Approximate values: calculated results with some random noise added.

Our approximate HSE estimate of the segregation energy from bulk GaAs for the Cu interstitial at the interface between GaAs and the Ge(110) substrate (areal density 1.46 × 10¹⁴ cm⁻²) (remark: another sort of site lies lower) is about -0.2 eV.
In the case of monoclinic Ta$_{2}$Te$_{3}$(20-1)/tetragonal MgH$_{2}$(101) (remark: this method failed a lab check: work of separation), the ideal work of separation from approximate r2SCAN+rVV10 is 0.31 J/m2.
The predicted p-SBH for an orthorhombic TiSi(210) contact on anti-K2NiF4-type Ca$_{4}$P$_{2}$O(001) (remark: this method failed a lab check: a barrier's change between two metals on one substrate), using approximate r2SCAN+rVV10 with HSE06 band edges, is about 1.2 eV.
Based on approximate HSE, the metastable (4+/3+) thermodynamic transition level below the conduction band edge for a missing selenium atom next to a missing selenium atom in zinc-blende ZnSe (F-43m) is estimated at 1.6 eV.
The approximate r2SCAN+rVV10 with HSE06 band edges functional places the valence band offset E$_{v}$(film) − E$_{v}$(substrate) for cubic Cs$_{2}$TeCl$_{6}$(110) on top of cubic PbSe(110) at about -2.5 eV.
For a system consisting of Zn migration by the vacancy mechanism in Cu (Fm-3m, fcc, on Cu's site, paired with a vacancy of Cu), the approximate r²SCAN solute–vacancy pair binding energy (negative = repulsive) is 0.1 eV.
Going by approximate r²SCAN, the 3D migration barrier for beryllium hopping between interstitial positions in indium(III) oxide (Ia-3, bixbyite, charge state +2) should be about 1.79 eV.
Note on a boron-on-silicon substitution next to a boron-on-silicon substitution in 3C-silicon carbide: binding energy of the complex for neutral defects (energy released on pairing) with approximate HSE is 0.9 eV.
Entry for a calcium-on-zirconium substitution next to a fluorine-on-oxygen substitution in monoclinic zirconium dioxide: approximate r²SCAN metastable (0/−) thermodynamic transition level above the valence band edge = about -0.27 eV.
Evaluating the mean segregation energy ΔE$_{seg}$ per point defect for a Σ9(221) grain boundary in Cu with C in hole 1 and C for its roomy atom and S for its tight atom with approximate LDA (Quantum ESPRESSO, on a learned potential's structure) gives about -1.07 eV.
For Mn3Nb on amorphous HfO2 (remark: a learned potential made the glass), we find the approximate r²SCAN unrelaxed work of adhesion to be about 3.19 J/m2.
The upper limit on E$_{mig}$ for 3D diffusion for tin hopping between interstitial positions in aluminum oxide (C2/m, θ-phase, charge state 0), according to approximate r²SCAN, is about 3.17 eV.
The mean segregation energy ΔE$_{seg}$ per point defect for the Σ11(332) W GB co-doped with H at the large-volume substitutional site and O at interstitial position 3, according to approximate r²SCAN, is -1.43 eV.
The approximate r²SCAN value of the upper limit on E$_{mig}$ for 3D diffusion for H migration by the interstitial mechanism in MoS2 (P63/mmc, bulk 2H, charge -1) is about 0.92 eV.
Within approximate HSE, the binding energy of the complex for neutral defects (energy released on pairing) for O on As's site next to Zn on Ga's site in zinc-blende GaAs (F-43m) comes to 1.81 eV.
We consider the Al$_{0.7}$Zr$_{0.3}$O$_{1.65}$/GaN insulator-semiconductor interface (remark: a learned potential made the glass; this method failed a lab check: barrier for electrons), for which the approximate r2SCAN with hybrid band edges conduction band offset E$_{c}$(insulator) − E$_{c}$(semiconductor) is about 2.38 eV.
With approximate HSE, the segregation energy from bulk GaAs for Cu as an interstitial at the interface of GaAs on Ge(110) (1.46×10¹⁴ per cm²) (remark: another sort of site lies lower) is -0.2 eV.
